Estimates, from a fitted model

compound | ML-estimated work function [eV]
Pbam Cd3Se4 = 5.1
GeP2Se6 = 5.1
Cu3GeO4 = 5.9
RbSnCl3 = 4.6
cerium yttrium telluride CeY3Te6 = 4.2
gold nitride Au0.95N0.05 = 5.3
titanium silicide Ti5Si11 = 4.5
R-3m PdCoS2 = 5.1
Dy-Mo compound Dy2Mo5 = 3.4
cerium lanthanum boride Ce0.8La0.2B6.2 = 2.5
PtS3 = 5.4
lithium telluride Li3Te4 = 4.7
zinc tin nitride Zn0.83Sn1.17N2 = 4.8
lanthanum calcium boride La0.1Ca0.9B6 = 2.8
Sr-Co compound SrCo2 = 2.5
Ti-W compound Ti0.96W0.04 = 4.2
Ge0.5P0.5Rh = 4.8
SmAgHSe = 4.2
Co-Os compound Co0.3Os0.7 = 5.2
magnesium telluride MgTe9 = 5.0
CRh2 = 4.8
Zr-Ni-Co compound ZrNi1.8Co0.2 = 4.0
aluminum boride AlB4 = 4.8
iron oxide FeO9 = 6.3